Within ML-r2SCAN, a (201) slab of Y4Sb3 (C2/m, no. 12) is found to have a work function Φ of 3.28 eV.
γ-Sr2GeSe4(010) deposited on monoclinic TiS3(001) was studied in ML-r2SCAN+rVV10 with HSE06 band edges, where its barrier height for holes going from Sr2GeSe4 to TiS3 equals 0.41 eV.